Surrogate-model predictions for possibly hypothetical materials:

NiPaTeH2 (P6_3/mmc)
functional: ML-DFT (r2SCAN)
ρ(300 K): 51 uOhm cm